crystal, space group, case, functional, result
Sn2MoO5, P21/c, "neutral O vacancy, O-rich", ML-r²SCAN+rVV10, total moment difference (final − initial) 0.0 μ_B
MgAg6Ga, P4/mmm, -, ML-r2SCAN, reflectance at 633 nm 84 %
Ag2 Hg1 S4 Si1, "I-4, #82", -, ML-HSEsol, predicted SOC-corrected band gap 1.8 eV
Bi2 O4 Pd1, "P-1, #2", -, ML-r²SCAN+D4, predicted minimum direct band gap 0.7 eV